These calculated values have been blurred a little, so none is exact.

Here the valence band offset (Si0.75Ge0.25 less Si) for the interface of Si0.75Ge0.25 on Si(110) (remark: the alloy is an ordered stand-in) is given by approximate r2SCAN meta-GGA as about 0.32 eV.
Approximate r2SCAN meta-GGA predicts the energy relative to the main interface site (in place of As, in the interior of In0.25Ga0.75As) for substitutional Bi on the As site at the In<sub>0.25</sub>Ga<sub>0.75</sub>As/GaAs(001) interface (sheet concentration of 1.56×10¹⁴ atoms/cm²) to be about 0.02 eV.
The conduction offset (film less substrate) that approximate r²SCAN+rVV10 with HSE06 band edges assigns to a B3 AlSb(110)/orthorhombic CaSnO<sub>3</sub>(100) heterostructure is -0.26 eV.
In this work, the transition level above valence band (0/-2) for Ga on Zr's site next to La on Zr's site in monoclinic ZrO2 (P21/c) (remark: the host may rearrange around Ga_Zr–La_Zr(0)) at the approximate PBE0 level is about 1.8 eV.
Turning to a substitutional indium atom paired with a substitutional tellurium atom in silicon, the approximate r2SCAN meta-GGA lowest energy found relative to the nearest pair (charge +1, 4.52 Å apart) amounts to 0.8 eV.
Note that the approximate HSE06 hybrid DFT segregation energy (from the interior of Al0.25Ga0.75N) for indium sitting on aluminum or gallium sites where the Al<sub>0.25</sub>Ga<sub>0.75</sub>N layer meets the underlying GaN(0001) (sheet concentration of 2.85×10¹⁴ atoms/cm²) is about 0.07 eV.
